Surrogate-model predictions

Compound & System & Functional & Remark & Result \\
\hline
baddeleyite-type HfO2 & interstitial Cu in the first coordination shell of the F_i defect & surrogate HSE06 & shallow levels aren't counted & transition level for 0/-2 relative to the VBM 5.06 eV \\
monoclinic ZrO2 & Hf_Zr-Co_i pair & ML-estimated HSE06 & shallow levels aren't counted & +3/+2 thermodynamic level (from VBM) 1.2 eV \\